Estimated by a model fitted to DFT

{"compound": "GaAs", "space_group": "F-43m", "system": "interstitial Si atom [-2], zinc-blende", "method": "estimated r2SCAN", "migration barrier [eV]": 0.85}
{"compound": "wurtzite AlN", "space_group": "P63mc", "system": "complex of W in place of one Al atom and a vacant Al site", "method": "ML-estimated HSE06", "remark": "shallow levels aren't counted", "ε(+1/0) above the valence band maximum [eV]": 1.87}
{"compound": "h-BN", "space_group": "P63/mmc", "system": "C at a site normally held by N in the first coordination shell of one Cu atom in an interstitial position", "method": "ML-estimated HSE06", "Fermi-level-dependent binding energy at mid-gap [eV]": 2.06}
{"compound": "WS2", "space_group": "P63/mmc", "system": "migration of interstitial Re, bulk 2H, charge +1", "method": "ML-r2SCAN", "hopping barrier for long-range diffusion [eV]": 1.24}
{"compound": "polar orthorhombic HfO2", "system": "Be occupying one Hf site and Lu on the Hf sublattice on neighbouring sites", "method": "surrogate HSE06", "fixed-charge binding energy for Be_Hf(0) + Lu_Hf(-1) → Be_Hf–Lu_Hf(-1) [eV]": 0.87}
{"compound": "cubic Sc2O3", "space_group": "Ia-3", "system": "substitutional Y on the Sc site next to the Sc_i defect", "method": "ML-predicted HSE06", "remark": "shallow levels aren't counted", "thermodynamic 0/-1 level above the valence band [eV]": 5.41}
{"compound": "cubic AlAs", "system": "F-on-As substitution adjacent to Sb on the Al sublattice", "method": "ML-estimated HSE06", "neutral-state association energy [eV]": 1.94}
{"compound": "diamond cubic Si", "system": "Pt_Si-Mn_i complex", "method": "ML-predicted HSE06", "pair binding energy (Pt_Si(-1) + Mn_i(0) → Pt_Si–Mn_i(-1)) [eV]": 1.46}
{"compound": "Al2O3", "space_group": "R-3c", "system": "P migration by the vacancy mechanism, corundum, on O's site, paired with a vacancy of O, charge +1", "method": "ML-estimated r2SCAN", "migration energy [eV]": 2.8}
{"compound": "HfZrO4", "space_group": "Pc", "system": "nearest-neighbour pair of In substituting for Hf and Ga substituting for Zr, an ordered alloy", "method": "ML-predicted HSE06", "remark": "shallow levels aren't counted", "+1/0 ionization level above the VBM [eV]": 0.56}
{"compound": "diamond (C)", "system": "interstitial C next to interstitial N", "method": "ML-predicted HSE06", "binding energy with pair and constituents neutral [eV]": 4.86}
{"compound": "wurtzite ZnO", "system": "Si on Zn's site next to interstitial Cr", "method": "estimated HSE06", "remark": "shallow levels aren't counted", "ε(+5/+4) − E_V [eV]": 0.06}